Surrogate-model predictions

We ran ML-predicted HSE06 on the complex formed by Ga incorporated on the O sublattice and Ba incorporated on the Si sublattice (GaO–BaSi) in quartz (SiO<sub>2</sub>) (space group P3<sub>2</sub>21) and found that its binding energy E<sub>b</sub> for (Ba<sub>Si</sub>–Ga<sub>O</sub>) (q = +1) from Ba<sub>Si</sub> (q = 0) + Ga<sub>O</sub> (q = +1) (energy released on pairing) is 6.61 eV. We ran estimated HSE06 on K on Si's site next to S on Si's site in 4H-SiC (space group P63mc) and found that its binding energy E<sub>b</sub> for neutral pair from neutral constituents (energy released on pairing) is 4 eV. When the complex formed by an O self-interstitial and Ga incorporated on the Zr sublattice (O<sub>i</sub>–Ga<sub>Zr</sub>) in monoclinic ZrO<sub>2</sub> (space group P2<sub>1</sub>/c) is calculated with surrogate HSE06, the binding energy E<sub>b</sub> for (Ga<sub>Zr</sub>–O<sub>i</sub>) (q = -3) from Ga<sub>Zr</sub> (q = -1) + O<sub>i</sub> (q = -2) (energy released on pairing) is 0.01 eV. We ran estimated HSE06 on Sb on Si's site next to Zr on Si's site in diamond cubic Si (space group Fd-3m) and found that its binding energy E<sub>b</sub> for neutral pair from neutral constituents (energy released on pairing) is 0.12 eV. When Se on O's site next to interstitial C in hexagonal La2O3 (space group P-3m1) is calculated with ML-estimated HSE06, the binding energy E<sub>b</sub> for (Se<sub>O</sub>–C<sub>i</sub>) (q = +2) from Se<sub>O</sub> (q = 0) + C<sub>i</sub> (q = +2) (energy released on pairing) is 0.61 eV. When the complex formed by Li incorporated on the Ge sublattice and As incorporated on the O sublattice (LiGe–AsO) in tetragonal GeO<sub>2</sub> is calculated with ML-HSE06 (remark: shallow levels aren't counted), the (0/−2) charge transition level above the VBM is 2.71 eV. We ran ML-predicted HSE06 on the complex formed by an O self-interstitial and Be incorporated on the Ga sublattice (O<sub>i</sub>–Be<sub>Ga</sub>) in monoclinic Ga<sub>2</sub>O<sub>3</sub> and found that its binding energy E<sub>b</sub> for neutral pair from neutral constituents (energy released on pairing) is 1.58 eV. When Ga on P's site next to interstitial Mn in zinc-blende GaP (space group F-43m) is calculated with ML-estimated HSE06, the binding energy E<sub>b</sub> for (Ga<sub>P</sub>–Mn<sub>i</sub>) (q = +1) from Ga<sub>P</sub> (q = 0) + Mn<sub>i</sub> (q = +1) (energy released on pairing) is 1.5 eV.